Estimates for ideal, clean interfaces

With estimated r2SCAN+rVV10, we obtain for Pd7Se4 (010) on a Ba2ZnBi2 (110) substrate (remark: this method failed a lab check: work of separation) an interface separation energy of 1.56 J m-2.